Estimates for ideal, clean interfaces

[estimated r2SCAN+rVV10] Si(110) [Fd-3m] on Cu2ZnGeSe4(001) [I-42m]: interface separation energy = 0.9 J m⁻²
[estimated r2SCAN+rVV10] MgB2(10-10) [P6/mmm] on V3Sb(111) [Pm-3n]: interface separation energy = 6.1 J m⁻²
[estimated r2SCAN+rVV10] Ce(001)/LaGaO3(120) (orthorhombic perovskite type) (remark: this method failed a lab check: a work of adhesion's change between two substrates): work of interfacial separation per unit area = 2.2 J m⁻²
[estimated r2SCAN+rVV10] Fd-3m ZrMo2(110) on Ama2 Sr2GeSe4(100) (remark: this method failed a lab check: work of separation): interface separation energy = 2.3 J m⁻²
[estimated r2SCAN+rVV10] ZnSe(110) [F-43m] on SrCu2O2(100) [I4_1/amd]: interface separation energy = 0.5 J m⁻²
[estimated r2SCAN+rVV10] SmRh(111) [Pm-3m] on Y2C(0001) [R-3m]: interface separation energy = 2.7 J m⁻²
[estimated r2SCAN+rVV10] F-43m GaP(110) on P-43m Cu3NbS4(110): interface separation energy = 0.9 J m⁻²
[estimated r2SCAN+rVV10] F-43m InAs(100) on F-43m AlSb(110): interface separation energy = 0.9 J m⁻²
[estimated r2SCAN+rVV10] Nb2C(100) [Pnma] on MgBe2N2(0001) [P-3m1] (remark: this method failed a lab check: work of separation): interface separation energy = 1.8 J m⁻²
[estimated r2SCAN+rVV10] Mo(110)/Sr-ended SrSnO3(010) (orthorhombic perovskite type) (remark: this method failed a lab check: a work of adhesion's change between two substrates): work of interfacial separation per unit area = 1.2 J m⁻²
[estimated r2SCAN+rVV10] CuInTe2(110) [I-42d] on ZrO2(110) [Pca2_1]: interface separation energy = 0.6 J m⁻²
[estimated r2SCAN+rVV10] Pbam Ru5Si3(100) on Fd-3m ScNi2(111): interface separation energy = 4.6 J m⁻²
[estimated r2SCAN+rVV10] PtGe2(010) [Pnnm] on TaP(001) [I4_1md]: interface separation energy = 3.5 J m⁻²
[estimated r2SCAN+rVV10] Ti3SiC2(0001) [P6_3/mmc] on YIr2(111) [Fd-3m]: interface separation energy = 4.7 J m⁻²
[estimated r2SCAN+rVV10] BaZrN2(001) [P4/nmm] on CdSe(110) [F-43m]: interface separation energy = 0.8 J m⁻²
[estimated r2SCAN+rVV10] F-43m SiC(100) on I-42d CuPN2(101): interface separation energy = 3.5 J m⁻²
[estimated r2SCAN+rVV10] BeS(100) [F-43m] on ZrO2(100) [P4_2/nmc]: interface separation energy = 2 J m⁻²
[estimated r2SCAN+rVV10] Ta2C(0001) [P-3m1] on LaRh2(110) [Fd-3m]: interface separation energy = 4.6 J m⁻²
[estimated r2SCAN+rVV10] I-42d MgSiAs2(001) on F-43m GaSb(110): interface separation energy = 0.7 J m⁻²
[estimated r2SCAN+rVV10] I-42m V3S(101) on C2/m CoGe(100): interface separation energy = 3.3 J m⁻²
[estimated r2SCAN+rVV10] R-3m PtTe(0001) on P63/mmc Sc2O2S(0001) (remark: this method failed a lab check: work of separation): interface separation energy = 0.3 J m⁻²
[estimated r2SCAN+rVV10] Ti4O5(100) [I4/m] on SrS(100) [Fm-3m] (remark: this method failed a lab check: work of separation): interface separation energy = 1 J m⁻²
[estimated r2SCAN+rVV10] Ag3Sn(021) [Pmmn] on ScAl3(111) [Pm-3m]: interface separation energy = 2 J m⁻²
[estimated r2SCAN+rVV10] MgWO4(11-1) [P2/c] on ZnF2(101) [P4_2/mnm]: interface separation energy = 0.7 J m⁻²
[estimated r2SCAN+rVV10] Pt(001)/NbSi2(0001) (C40 type) (remark: this method has passed no lab check, and failed one on pairs that react): work of interfacial separation per unit area = 5 J m⁻²
[estimated r2SCAN+rVV10] Ca4Sb2O(001) [I4/mmm] on Ag3PS4(100) [Pmn2_1]: interface separation energy = 0.8 J m⁻²
[estimated r2SCAN+rVV10] P63mc MoN(10-10) on Fm-3m NdS(100): interface separation energy = 2.2 J m⁻²
[estimated r2SCAN+rVV10] Fd-3m LaPt2(111) on Fm-3m Au(100): interface separation energy = 2.8 J m⁻²
[estimated r2SCAN+rVV10] I4/mcm Mo2B(211) on Im-3m W(110): interface separation energy = 5.9 J m⁻²
[estimated r2SCAN+rVV10] Sb2Se3(100) [Pnma] on Ag2ZnSnS4(001) [I-42m]: interface separation energy = 0.3 J m⁻²
[estimated r2SCAN+rVV10] P4/mmm MnGa(001) on P42/mnm IrO2(110): interface separation energy = 4.2 J m⁻²
[estimated r2SCAN+rVV10] Ti3AlC2(0001) [P6_3/mmc] on ScB2(11-20) [P6/mmm]: interface separation energy = 4.1 J m⁻²